Surrogate-model predictions

* film of hexagonal Mg (101̄0) on tetragonal In (101): ML-predicted r²SCAN+rVV10 work of separation 1.2 J/m²
* film of cubic Co₂MnSi (110) on orthorhombic CaSnO₃ (010): ML-predicted r²SCAN+rVV10 (remark: this method failed a lab check: work of separation) work of separation 2 J/m²